# Learned estimates of DFT results (not calculations)

When B₂TiMoO₈ (I4̄, No. 82) is calculated with ML-r²SCAN, the E$_{b}$ (electron polaron) is 329 meV. We ran ML-r²SCAN on Al2BiAs3O12 (P-1) and found that its E$_{b}$ (electron polaron) is 222 meV.